# Predictions of a model fitted to DFT for known or invented materials

ML-DFT-r2SCAN run on Au5InBi2 (space group Cm) finished: least unscreened plasma energy over polarisations = 4.21 eV
ML-r²SCAN+rVV10 run on Eu5GeSe5 (space group C2/m, No. 12) finished: least unscreened plasma energy over polarisations = 0.66 eV
ML-DFT-r2SCAN run on BaRu2MgCu (space group P4/mmm, No. 123) finished: least unscreened plasma energy over polarisations = 2.36 eV
ML-DFT-r2SCAN run on ZrAg2Al6 (space group C2/m, No. 12) finished: least unscreened plasma energy over polarisations = 3.85 eV
ML-DFT-r2SCAN run on Sr2Mg15In2 (space group R-3m) finished: least unscreened plasma energy over polarisations = 3.24 eV
ML-DFT-r2SCAN run on Hf8Mo3Pd4Se (space group P2/c, No. 13) finished: least unscreened plasma energy over polarisations = 2.25 eV
ML-DFT-r2SCAN run on NiGa4Cu (space group P4/mmm, No. 123) finished: least unscreened plasma energy over polarisations = 7.17 eV
ML-DFT-r2SCAN run on Ta2Ga2CuRu (space group P-62m, No. 189) finished: least unscreened plasma energy over polarisations = 2.49 eV
ML-r²SCAN+rVV10 run on Cu3IrTe8 (space group C2/m, No. 12) finished: least unscreened plasma energy over polarisations = 3.25 eV
ML-DFT-r2SCAN run on Y6Sc2Cu3AgS4 (space group Amm2, No. 38) finished: least unscreened plasma energy over polarisations = 1.89 eV
ML-DFT-r2SCAN run on VAlB4 (space group P6/mmm, No. 191) finished: least unscreened plasma energy over polarisations = 3.15 eV
ML-DFT-r2SCAN run on Y3Al3MoAu4 (space group Pbcm, No. 57) finished: least unscreened plasma energy over polarisations = 1.65 eV
ML-DFT-r2SCAN run on Hf3Ti (space group P-6m2) finished: least unscreened plasma energy over polarisations = 3.36 eV
ML-r²SCAN+rVV10 run on SrFeB (space group P4/nmm, No. 129) finished: least unscreened plasma energy over polarisations = 1.10 eV
ML-DFT-r2SCAN run on Sr4CaAg (space group C2/c) finished: least unscreened plasma energy over polarisations = 2.19 eV
ML-DFT-r2SCAN run on Sr3Ca8LaIr8 (space group Cmc2_1, No. 36) finished: least unscreened plasma energy over polarisations = 1.66 eV
ML-DFT-r2SCAN run on Bi4In2Ni (space group P4mm, No. 99) finished: least unscreened plasma energy over polarisations = 3.78 eV
ML-DFT-r2SCAN run on Pd6Au3Te (space group P21/m) finished: least unscreened plasma energy over polarisations = 3.06 eV
ML-DFT-r2SCAN run on Sc2Ru3Al (space group P6_3/mmc, No. 194) finished: least unscreened plasma energy over polarisations = 3.27 eV
ML-DFT-r2SCAN run on Pd5Mg3 (space group P4/mmm, No. 123) finished: least unscreened plasma energy over polarisations = 5.24 eV
ML-r²SCAN+rVV10 run on NiAu2S4 (space group R-3m, No. 166) finished: least unscreened plasma energy over polarisations = 1.05 eV
ML-DFT-r2SCAN run on Br2Pd4CuSb (space group R-3m, No. 166) finished: least unscreened plasma energy over polarisations = 1.65 eV
ML-DFT-r2SCAN run on SrAgSe3 (space group Cmcm) finished: least unscreened plasma energy over polarisations = 0.81 eV
ML-DFT-r2SCAN run on Ba2PdSr3 (space group Fmmm, No. 69) finished: least unscreened plasma energy over polarisations = 1.75 eV
ML-DFT-r2SCAN run on UScP2 (space group P4/nmm, No. 129) finished: least unscreened plasma energy over polarisations = 1.46 eV
ML-DFT-r2SCAN run on V2InC (space group R-3m, No. 166) finished: least unscreened plasma energy over polarisations = 2.07 eV
ML-DFT-r2SCAN run on LaY4Ir5 (space group P4/mmm, No. 123) finished: least unscreened plasma energy over polarisations = 3.79 eV
ML-DFT-r2SCAN run on Pt4In3Al (space group P4/mmm, No. 123) finished: least unscreened plasma energy over polarisations = 6.05 eV
ML-DFT-r2SCAN run on LaSrMg10 (space group Pmmm, No. 47) finished: least unscreened plasma energy over polarisations = 3.17 eV
ML-r²SCAN+rVV10 run on Dy4GaTeSe2 (space group P-3m1, No. 164) finished: least unscreened plasma energy over polarisations = 2.49 eV
ML-DFT-r2SCAN run on Y3CuPb3 (space group I4mm, No. 107) finished: least unscreened plasma energy over polarisations = 2.03 eV
ML-DFT-r2SCAN run on Ca3Zn2Ag2Rh2 (space group C2/m, No. 12) finished: least unscreened plasma energy over polarisations = 3.44 eV